GaSb/In0.5625Ga0.4375As0.5625Sb0.4375 on In0.625Al0.375As(001) by ML-HSE06 with spin–orbit coupling (remark: this method failed a lab check) -> electron barrier from GaSb into In0.5625Ga0.4375As0.5625Sb0.4375 -0.68 eV
gallium arsenide/Ga0.8125In0.1875P, (001) orientation, at the in-plane lattice constant of In0.0625Al0.9375P by ML-HSE06 with spin–orbit coupling (remark: this method failed a lab check) -> electron barrier from GaAs into In0.1875Ga0.8125P 0.11 eV
In0.75Ga0.25As0.4375P0.5625/AlSb0.875As0.125, (110) orientation, at the in-plane lattice constant of In0.55Ga0.45As by ML-HSE06 with spin–orbit coupling (remark: this method failed a lab check) -> electron barrier from In0.75Ga0.25As0.4375P0.5625 into AlAs0.125Sb0.875 0.64 eV
Ga0.5Al0.5Sb/In0.6875Al0.3125As0.75Sb0.25, (110) orientation, at the in-plane lattice constant of GaSb by ML-HSE06 with spin–orbit coupling (remark: this method failed a lab check) -> electron barrier from Al0.5Ga0.5Sb into In0.6875Al0.3125As0.75Sb0.25 -0.90 eV
In0.1875Al0.25Ga0.5625As/In0.25Al0.125Ga0.625As0.1875Sb0.8125, (001) orientation, at the in-plane lattice constant of AlAs0.4375Sb0.5625 by ML-HSE06 with spin–orbit coupling (remark: this method failed a lab check) -> electron barrier from In0.1875Al0.25Ga0.5625As into In0.25Al0.125Ga0.625As0.1875Sb0.8125 0.36 eV
In0.125Al0.5Ga0.375As/gallium phosphide, (001) orientation, at the in-plane lattice constant of GaAs by ML-HSE06 with spin–orbit coupling (remark: this method failed a lab check) -> electron barrier from In0.125Al0.5Ga0.375As into GaP -0.29 eV
AlAs0.0625P0.6875Sb0.25/In0.0625Al0.625Ga0.3125As, (110) orientation, at the in-plane lattice constant of Si by ML-HSE06 with spin–orbit coupling (remark: this method failed a lab check) -> electron barrier from AlAs0.0625P0.6875Sb0.25 into In0.0625Al0.625Ga0.3125As 0.33 eV
CdSe/In0.625Al0.375As0.125Sb0.875 on In0.5Ga0.5Sb(001) by ML-HSE06 with spin–orbit coupling (remark: this method failed a lab check) -> electron barrier from CdSe into In0.625Al0.375As0.125Sb0.875 0.64 eV
AlSb0.5As0.5/Ga0.5625Al0.4375As, (001) orientation, at the in-plane lattice constant of In0.82Al0.18As by ML-HSE06 with spin–orbit coupling (remark: this method failed a lab check) -> electron barrier from AlAs0.5Sb0.5 into Al0.4375Ga0.5625As -0.34 eV
Ga0.125In0.875As/InP0.25As0.75, (001) orientation, at the in-plane lattice constant of InP by ML-HSE06 with spin–orbit coupling (remark: this method failed a lab check) -> electron barrier from In0.875Ga0.125As into InAs0.75P0.25 0.10 eV
MgTe0.8125Se0.1875/Mg0.3125Zn0.6875Te, (001) orientation, at the in-plane lattice constant of MgS0.3125Te0.6875 by ML-HSE06 with spin–orbit coupling (remark: this method failed a lab check) -> electron barrier from MgSe0.1875Te0.8125 into Zn0.6875Mg0.3125Te -0.14 eV
InP0.625As0.375/InP0.75As0.25, (001) orientation, at the in-plane lattice constant of InP by ML-HSE06 with spin–orbit coupling (remark: this method failed a lab check) -> electron barrier from InAs0.375P0.625 into InAs0.25P0.75 0.06 eV
Ge0.90625Si0.09375/Mg0.8125Hg0.1875S, (110) orientation, at the in-plane lattice constant of AlP by ML-HSE06 with spin–orbit coupling (remark: this method failed a lab check) -> electron barrier from Si0.09375Ge0.90625 into Hg0.1875Mg0.8125S 0.01 eV
Ga0.5In0.5P/In0.25Al0.125Ga0.625As, (001) orientation, at the in-plane lattice constant of ZnS0.875Te0.125 by ML-HSE06 with spin–orbit coupling (remark: this method failed a lab check) -> electron barrier from In0.5Ga0.5P into In0.25Al0.125Ga0.625As -0.19 eV
GaP0.25As0.75/germanium, (001) orientation, at the in-plane lattice constant of GaAs by ML-HSE06 with spin–orbit coupling (remark: this method failed a lab check) -> electron barrier from GaAs0.75P0.25 into Ge -0.14 eV
magnesium sulfide/AlP0.6875As0.3125, (001) orientation, at the in-plane lattice constant of GaAs by ML-HSE06 with spin–orbit coupling (remark: this method failed a lab check) -> electron barrier from MgS into AlAs0.3125P0.6875 -0.54 eV
indium arsenide/In0.375Al0.625As0.6875Sb0.3125, (001) orientation, at the in-plane lattice constant of InAs0.75P0.25 by ML-HSE06 with spin–orbit coupling (remark: this method failed a lab check) -> electron barrier from InAs into In0.375Al0.625As0.6875Sb0.3125 0.91 eV
Al0.5625In0.4375As/In0.5625Al0.4375P0.625Sb0.375, (110) orientation, at the in-plane lattice constant of GaSb by ML-HSE06 with spin–orbit coupling (remark: this method failed a lab check) -> electron barrier from In0.4375Al0.5625As into In0.5625Al0.4375P0.625Sb0.375 0.32 eV
Hg0.1875Mg0.8125S/In0.625Ga0.375As0.5P0.5 on GaAs0.875P0.125(001) by ML-HSE06 with spin–orbit coupling (remark: this method failed a lab check) -> electron barrier from Hg0.1875Mg0.8125S into In0.625Ga0.375As0.5P0.5 -0.18 eV
Ga0.3125In0.6875P/indium arsenide, (110) orientation, at the in-plane lattice constant of AlSb by ML-HSE06 with spin–orbit coupling (remark: this method failed a lab check) -> electron barrier from In0.6875Ga0.3125P into InAs -0.19 eV
Al0.375Ga0.625As0.625P0.375/GaP0.9375As0.0625, (001) orientation, at the in-plane lattice constant of GaAs by ML-HSE06 with spin–orbit coupling (remark: this method failed a lab check) -> electron barrier from Al0.375Ga0.625As0.625P0.375 into GaAs0.0625P0.9375 -0.20 eV
gallium antimonide/cadmium selenide, (001) orientation, at the in-plane lattice constant of GaAs by ML-HSE06 with spin–orbit coupling (remark: this method failed a lab check) -> electron barrier from GaSb into CdSe -0.73 eV
InAs0.5P0.5/In0.1875Al0.8125As0.8125Sb0.1875 on GaSb(001) by ML-HSE06 with spin–orbit coupling (remark: this method failed a lab check) -> electron barrier from InAs0.5P0.5 into In0.1875Al0.8125As0.8125Sb0.1875 0.77 eV
In0.5625Ga0.4375As0.0625Sb0.9375/In0.375Al0.625As0.75Sb0.25 on GaSb(001) by ML-HSE06 with spin–orbit coupling (remark: this method failed a lab check) -> electron barrier from In0.5625Ga0.4375As0.0625Sb0.9375 into In0.375Al0.625As0.75Sb0.25 0.11 eV
Zn0.8125Mg0.1875Se/AlSb on InP(001) by ML-HSE06 with spin–orbit coupling (remark: this method failed a lab check) -> electron barrier from Zn0.8125Mg0.1875Se into AlSb 0.40 eV
Ge0.90625Si0.09375/Ge0.53125Si0.46875, (001) orientation, at the in-plane lattice constant of InP by ML-HSE06 with spin–orbit coupling (remark: this method failed a lab check) -> electron barrier from Si0.09375Ge0.90625 into Si0.46875Ge0.53125 -0.13 eV
In0.375Ga0.625As0.875Sb0.125/In0.125Al0.6875Ga0.1875As0.4375Sb0.5625, (001) orientation, at the in-plane lattice constant of GaSb by ML-HSE06 with spin–orbit coupling (remark: this method failed a lab check) -> electron barrier from In0.375Ga0.625As0.875Sb0.125 into In0.125Al0.6875Ga0.1875As0.4375Sb0.5625 1.07 eV
Cd0.5625Zn0.4375Se/Al0.875In0.125P, (001) orientation, at the in-plane lattice constant of AlAs0.25Sb0.75 by ML-HSE06 with spin–orbit coupling (remark: this method failed a lab check) -> electron barrier from Zn0.4375Cd0.5625Se into In0.125Al0.875P 0.24 eV
In0.25Ga0.75As0.75Sb0.25/cadmium selenide, (110) orientation, at the in-plane lattice constant of Zn0.52Cd0.48Se by ML-HSE06 with spin–orbit coupling (remark: this method failed a lab check) -> electron barrier from In0.25Ga0.75As0.75Sb0.25 into CdSe -0.13 eV
In0.5Al0.5P/Al0.4375Ga0.5625As on GaAs(110) by ML-HSE06 with spin–orbit coupling (remark: this method failed a lab check) -> electron barrier from In0.5Al0.5P into Al0.4375Ga0.5625As 0.25 eV
AlSb/MgS0.1875Se0.8125 on InP(001) by ML-HSE06 with spin–orbit coupling (remark: this method failed a lab check) -> electron barrier from AlSb into MgS0.1875Se0.8125 -0.09 eV
gallium arsenide/Cd0.1875Zn0.8125S, (001) orientation, at the in-plane lattice constant of In0.4375Ga0.5625P by ML-HSE06 with spin–orbit coupling (remark: this method failed a lab check) -> electron barrier from GaAs into Zn0.8125Cd0.1875S 0.03 eV